Surrogate-model predictions

Compound & Symmetry & System & Theory & Remark & Result \\
\hline
rutile SnO2 & P42/mnm & C on O's site next to Ti on Sn's site & ML-predicted HSE06 & shallow levels aren't counted & transition level (6+/4+) below E$_c$ 1.58 eV \\
monoclinic ZrO2 & P21/c & Ta on Zr's site next to Ti on Zr's site & surrogate HSE06 & shallow levels aren't counted & donor level (+/0) below E$_c$ 1.7 eV \\
A-lanthanum oxide & - & Na–Si complex (Na$_\text{i}$–Si$_\text{O}$) & surrogate HSE06 & shallow levels aren't counted & transition level (3+/+) below E$_c$ 2.58 eV \\
HfO2 & Pca21 & Mo on Hf's site next to interstitial Be & ML-predicted HSE06 & shallow levels aren't counted & donor level (+/0) below E$_c$ 1.7 eV \\
cubic BAs & F-43m & Ga on B's site next to Si on As's site & estimated HSE06 & shallow levels aren't counted & acceptor level (0/-) below E$_c$ 1.67 eV \\
β-silicon nitride & P6$_3$/m & K–C complex (K$_\text{i}$–C$_\text{N}$) & surrogate HSE06 & shallow levels aren't counted & double donor level (2+/+) below E$_c$ 5.33 eV \\
ZrSiO$_4$ (zirconium silicate) & I4$_1$/amd & Y–Cd complex (Y$_\text{Zr}$–Cd$_\text{Zr}$) & ML-HSE06 & shallow levels aren't counted & acceptor level (0/-) below E$_c$ 5.89 eV \\
rock-salt magnesium oxide & - & N–P complex (N$_\text{i}$–P$_\text{Mg}$) & surrogate HSE06 & shallow levels aren't counted & acceptor level (0/-) below E$_c$ 1 eV \\
rhombohedral lanthanum aluminate & R$\bar{3}$c & N–Be complex (N$_\text{O}$–Be$_\text{La}$) & estimated HSE06 & shallow levels aren't counted & transition level (2+/-) below E$_c$ 3.48 eV \\
HfZrO$_4$ (HZO) & Pc & Li–vacancy complex (Li$_\text{i}$–V$_\text{Zr}$), an ordered alloy & ML-estimated HSE06 & shallow levels aren't counted & acceptor level (0/-) below E$_c$ 4.12 eV \\
4H-silicon carbide & - & Sb–Cl complex (Sb$_\text{Si}$–Cl$_\text{C}$) & estimated HSE06 & shallow levels aren't counted & acceptor level (0/-) below E$_c$ 0.07 eV \\
bixbyite indium oxide & - & W–Mo complex (W$_\text{In}$–Mo$_\text{In}$) & ML-HSE06 & shallow levels aren't counted & transition level (5+/4+) below E$_c$ 1.26 eV \\